Within ML-r2SCAN+U shifted to the HSE06 gap, EuAlTeO6 (space group P-31c, No. 163) is found to have a real part of the refractive index for E ∥ c at 589 nm of 1.90.
LaInS2 (space group R-3m, No. 166) was studied in ML-r2SCAN+rVV10 shifted to the HSE06 gap, where its real part of the refractive index for E ∥ c at 589 nm equals 2.97.
Within ML-r2SCAN+U+rVV10 shifted to the HSE06 gap, AgYAt4 (space group C2/m, No. 12) is found to have a real part of the refractive index for E ∥ c at 589 nm of 2.61.
Mg4SiTcO8 (space group R3c) was studied in ML-r2SCAN shifted to the HSE06 gap, where its real part of the refractive index for E ∥ c at 589 nm equals 1.90.
Within ML-r2SCAN shifted to the HSE06 gap+SOC, Cs2LiAlP2 (space group Ibam, No. 72) is found to have a real part of the refractive index for E ∥ c at 589 nm of 2.91.
Within ML-r2SCAN shifted to the HSE06 gap, FrNF6 (space group Cmce, No. 64) is found to have a real part of the refractive index for E ∥ c at 589 nm of 1.50.
Within ML-r2SCAN shifted to the HSE06 gap, RbBa2ReO6 (space group P2_1/c, No. 14) is found to have a real part of the refractive index for E ∥ c at 589 nm of 2.16.
Within ML-r2SCAN+U shifted to the HSE06 gap, Ni3(AlO3)2 (space group Pnnm, No. 58) is found to have a real part of the refractive index for E ∥ c at 589 nm of 1.94.
Ba2TePdS4O3 (space group Cmmm) was studied in ML-r2SCAN shifted to the HSE06 gap+SOC, where its real part of the refractive index for E ∥ c at 589 nm equals 2.77.
Ra3CdTa2O9 (space group P-3, No. 147) was studied in ML-r2SCAN+U shifted to the HSE06 gap, where its real part of the refractive index for E ∥ c at 589 nm equals 2.07.
Within ML-r2SCAN shifted to the HSE06 gap, Ce4PuS10 (space group I4/m, No. 87) is found to have a real part of the refractive index for E ∥ c at 589 nm of 4.20.
Within ML-r2SCAN shifted to the HSE06 gap, Nd2O2Se (space group I4/mmm, No. 139) is found to have a real part of the refractive index for E ∥ c at 589 nm of 2.32.
CsFe(SO4)2 (space group P-3m1, No. 164) was studied in ML-r2SCAN+U shifted to the HSE06 gap, where its real part of the refractive index for E ∥ c at 589 nm equals 1.70.
SrZr(SbO4)2 (space group P-3, No. 147) was studied in ML-r2SCAN shifted to the HSE06 gap, where its real part of the refractive index for E ∥ c at 589 nm equals 1.84.
CsSnF5 (space group C2/c, No. 15) was studied in ML-r2SCAN shifted to the HSE06 gap, where its real part of the refractive index for E ∥ c at 589 nm equals 1.41.
BaZnIrO5 (space group C2/c, No. 15) was studied in ML-r2SCAN shifted to the HSE06 gap, where its real part of the refractive index for E ∥ c at 589 nm equals 3.72.